ML estimates (not first-principles results):

Compound & Space group & System & Functional & Ionisation energy [eV] \\
\hline
(20$\bar{3}$) CdSn$_2$O$_2$Br$_2$ surface & C2/m & from the bulk band edges & ML-HSE06 & 6.03 \\
CaF2 & Pbcn & (010) surface, from the bulk band edges & ML-HSE06 & 9.46 \\
(100) GaRbCs$_2$F$_6$ surface & Fm$\bar{3}$m & from the bulk band edges & ML-r2SCAN & 7.00 \\
Zr3O5F3 & Cc & (010) surface, from the bulk band edges & ML-HSE06 & 8.05 \\